Estimates, from a fitted model

Columns: ML-estimated thermal conductivity λ [W/(m K)]; ML-estimated atomic volume Ω [Å³ per atom]; ML-estimated hardness [GPa]
Ti4AlS8 (F-43m) = 1.64 18.55 4.6
CaFPbBiS3 = 0.92 23.1 1.3
CuCF3 = 1.12 12.68 1.7
NiZrAs = 8.3 15.24 6.5
Bi2Ce2O7 = 2.96 14.83 5.8
SnSe3 = 1.53 26.1 1.1
Rb3CrBr3Cl3 = 0.62 32.0 0.8
MnNd3N5 = 4.17 14.11 9
InSbSeCl2 = 0.66 28.6 0.9
Mg2Ge0.37Si0.63 = 3.99 21.4 5.3
TiNiCo = 12.8 12.50 9
TiNa2O3 = 2.85 13.04 3.8
Ag5NaTe3 = 0.223 24.4 0.53
Rb2AgErF6 = 0.99 17.99 1.7
F8MnRh2 = 2.53 12.49 3.9